{"formula": "amorphous Sr0.7Si0.3O1.3 on GaN", "xc": "ML-r2SCAN with hybrid band edges", "remark": "a learned potential made the glass; this method failed a lab check", "barrier height for electrons going from GaN to Sr0.7Si0.3O1.3 [eV]": 1.99}
{"formula": "GaN/a-Nb0.8Zr0.2O1.46N0.63 interface", "xc": "ML-r2SCAN with hybrid band edges", "remark": "a learned potential made the glass; this method failed a lab check", "barrier height for electrons going from GaN to Nb0.8Zr0.2O1.46N0.63 [eV]": 0.16}
{"formula": "amorphous TiO2 on 3C-SiC", "xc": "ML-r2SCAN with hybrid band edges", "remark": "a learned potential made the glass; this method failed a lab check", "barrier height for electrons going from 3C-SiC to TiO2 [eV]": 0.71}
{"formula": "Ge/a-Y2O3 interface", "xc": "ML-r2SCAN with hybrid band edges", "remark": "a learned potential made the glass; this method failed a lab check", "barrier height for electrons going from Ge to Y2O3 [eV]": 2.40}
{"formula": "InP/a-P2Hf2O9 interface", "xc": "ML-r2SCAN with hybrid band edges", "remark": "a learned potential made the glass; this method failed a lab check", "barrier height for electrons going from InP to P2Hf2O9 [eV]": 3.87}
{"formula": "amorphous Ti0.9Ba0.1O0.86N0.1 on monolayer MoSe2", "xc": "ML-r2SCAN with hybrid band edges", "remark": "a learned potential made the glass; this method failed a lab check", "barrier height for electrons going from MoSe2 to Ti0.9Ba0.1O0.86N0.1 [eV]": 1.46}
{"formula": "ML WSe2/a-B2Ge2O7 interface", "xc": "ML-r2SCAN with hybrid band edges", "remark": "a learned potential made the glass; this method failed a lab check", "barrier height for electrons going from WSe2 to B2Ge2O7 [eV]": 1.14}
{"formula": "InGaP2/a-Al0.8Si0.2O0.64N0.64 interface", "xc": "ML-r2SCAN with hybrid band edges", "remark": "a learned potential made the glass; this method failed a lab check", "barrier height for electrons going from InGaP2 to Al0.8Si0.2O0.64N0.64 [eV]": 1.90}
{"formula": "Ge/a-Ca0.8Ge0.2O1.2 interface", "xc": "ML-r2SCAN with hybrid band edges", "remark": "a learned potential made the glass; this method failed a lab check", "barrier height for electrons going from Ge to Ca0.8Ge0.2O1.2 [eV]": 2.05}
{"formula": "GaAs/a-Ta0.8Hf0.2O2.4 interface", "xc": "ML-r2SCAN with hybrid band edges", "remark": "a learned potential made the glass; this method failed a lab check", "barrier height for electrons going from GaAs to Ta0.8Hf0.2O2.4 [eV]": 1.28}
{"formula": "4H-SiC/a-Ta0.9Be0.1O2.01N0.22 interface", "xc": "ML-r2SCAN with hybrid band edges", "remark": "a learned potential made the glass; this method failed a lab check", "barrier height for electrons going from 4H-SiC to Ta0.9Be0.1O2.01N0.22 [eV]": 0.13}
{"formula": "GaN/a-Sn0.8Si0.2O1.45N0.36 interface", "xc": "ML-r2SCAN with hybrid band edges", "remark": "a learned potential made the glass; this method failed a lab check", "barrier height for electrons going from GaN to Sn0.8Si0.2O1.45N0.36 [eV]": -0.33}
{"formula": "4H-SiC/a-Tl0.9Ti0.1O1.55 interface", "xc": "ML-r2SCAN with hybrid band edges", "remark": "a learned potential made the glass; this method failed a lab check", "barrier height for electrons going from 4H-SiC to Tl0.9Ti0.1O1.55 [eV]": -0.85}
{"formula": "amorphous CaS on SiGe3", "xc": "ML-r2SCAN with hybrid band edges", "remark": "a learned potential made the glass; this method failed a lab check", "barrier height for electrons going from SiGe3 to CaS [eV]": 1.63}
{"formula": "4H-SiC/a-Nb0.7Zr0.3O2.35 interface", "xc": "ML-r2SCAN with hybrid band edges", "remark": "a learned potential made the glass; this method failed a lab check", "barrier height for electrons going from 4H-SiC to Nb0.7Zr0.3O2.35 [eV]": -0.15}
{"formula": "amorphous Sc1O0.91N0.39 on GaN", "xc": "ML-r2SCAN with hybrid band edges", "remark": "a learned potential made the glass; this method failed a lab check", "barrier height for electrons going from GaN to Sc1O0.91N0.39 [eV]": 1.03}
{"formula": "Ga2AsP/a-TiO0.44N1.04 interface", "xc": "ML-r2SCAN with hybrid band edges", "remark": "a learned potential made the glass; this method failed a lab check", "barrier height for electrons going from Ga2AsP to Ti1O0.44N1.04 [eV]": -0.19}
{"formula": "amorphous Hf0.9Ho0.1O1.95 on Si", "xc": "ML-r2SCAN with hybrid band edges", "remark": "a learned potential made the glass; this method failed a lab check; 4f levels left out", "barrier height for electrons going from Si to Hf0.9Ho0.1O1.95 [eV]": 1.55}
{"formula": "ML WSe2/a-Ge0.9Zr0.1O2 interface", "xc": "ML-r2SCAN with hybrid band edges", "remark": "a learned potential made the glass; this method failed a lab check", "barrier height for electrons going from WSe2 to Ge0.9Zr0.1O2 [eV]": 0.06}
{"formula": "amorphous Zr0.9La0.1O1.95 on monolayer MoS2", "xc": "ML-r2SCAN with hybrid band edges", "remark": "a learned potential made the glass; this method failed a lab check", "barrier height for electrons going from MoS2 to Zr0.9La0.1O1.95 [eV]": 2.19}
{"formula": "amorphous Si0.8Tm0.2O1.9 on 3C-SiC", "xc": "ML-r2SCAN with hybrid band edges", "remark": "a learned potential made the glass; this method failed a lab check; 4f levels left out", "barrier height for electrons going from 3C-SiC to Si0.8Tm0.2O1.9 [eV]": 3.38}
{"formula": "ML MoSe2/a-Al0.8Si0.2O1.37P0.15 interface", "xc": "ML-r2SCAN with hybrid band edges", "remark": "a learned potential made the glass; this method failed a lab check", "barrier height for electrons going from MoSe2 to Al0.8Si0.2O1.37P0.15 [eV]": 1.94}
{"formula": "Si3Ge/a-MgO0.86N0.1 interface", "xc": "ML-r2SCAN with hybrid band edges", "remark": "a learned potential made the glass; this method failed a lab check", "barrier height for electrons going from Si3Ge to Mg1O0.86N0.1 [eV]": 1.13}
{"formula": "ML MoS2/a-Sc0.7Pr0.3O1.5 interface", "xc": "ML-r2SCAN with hybrid band edges", "remark": "a learned potential made the glass; this method failed a lab check; 4f levels left out", "barrier height for electrons going from MoS2 to Sc0.7Pr0.3O1.5 [eV]": 3.34}